trigonal YSc2N3 in P-3m1, substitutional magnesium on the scandium site (Mg_Sc), optimal growth conditions for forming the defect / ML-r2SCAN with HSE06 band edges (remark: further charges may be stable) / formation energy with Fermi level in mid gap 0.97 eV
CaHf2BeCd2S8 in P4122 / ML-r2SCAN / mean lattice thermal conductivity with one isotope of each element at 300 K by the Boltzmann equation in r2SCAN 2.55 W/(m K)
In0.3125Ga0.6875As0.75Sb0.25/GaAs0.875Sb0.125 heterostructure on a (001) InAs substrate / ML-HSE06 + SOC (remark: this method failed a lab check) / hole barrier from the first layer into the second -0.05 eV
K(110)/β-gallia-type Al2O3(100) interface / ML-r2SCAN+rVV10 with HSE06 band edges / electron barrier 0.93 eV